# Predictions of a model fitted to DFT for real and hypothetical materials (not calculations)

ML-r2SCAN+rVV10 run on melt-quenched amorphous Al–H (45 at.% Al and 55 at.% H, mass density 2.347 g cm⁻³) (remark: a learned potential made the glass) finished: per-atom formation energy = 0.0 eV per atom
ML-r2SCAN+rVV10 run on melt-quenched amorphous Sb–Se–S (12 at.% Sb, 40 at.% Se and 48 at.% S) (remark: a learned potential made the glass) finished: per-atom formation energy = 0.1 eV per atom
ML-r2SCAN+rVV10 run on melt-quenched amorphous Mg–P–Te (21 at.% Mg, 39 at.% P and 40 at.% Te) (remark: a learned potential made the glass) finished: per-atom formation energy = -0.3 eV per atom
ML-r2SCAN+rVV10 run on amorphous C62H26Si12 at 2.279 g/cm³ (remark: a learned potential made the glass) finished: per-atom formation energy = 0.3 eV per atom
ML-r²SCAN run on amorphous Fe83Y12Co5 (remark: a learned potential made the glass) finished: per-atom formation energy = 0.1 eV per atom
ML-r2SCAN+rVV10 run on melt-quenched amorphous Sn0.74La0.18Ge0.08Ox (remark: a learned potential made the glass) finished: per-atom formation energy = -2.1 eV per atom
ML-r2SCAN+rVV10 run on melt-quenched amorphous silicon aluminum boron oxynitride (Si0.6Al0.23B0.17O1.015N0.523) (remark: a learned potential made the glass) finished: per-atom formation energy = -2.2 eV per atom
ML-r²SCAN run on a-Ca–Ta–Hf–B (49 at.% Ca, 12 at.% Ta, 8 at.% Hf and 31 at.% B) (remark: a learned potential made the glass) finished: per-atom formation energy = 0.0 eV per atom